# Approximate values from a learned model for real and hypothetical materials (not calculations)

Task: estimate the ML-DFT (r2SCAN) result for the a-SiO2/niobium oxide/a-HfO2 heterostructure with an interlayer cation sheet density of 10.9×10¹⁴ cm⁻² (remark: a learned potential made the glass; this method failed a lab check; the HfO2 is largely crystalline).
Answer: shift in threshold voltage -0.238 V

Q: What does ML-DFT (r2SCAN) give for a (031) slab of Nb2RuB2 (#58)?
A: The electron work function is 4.45 eV.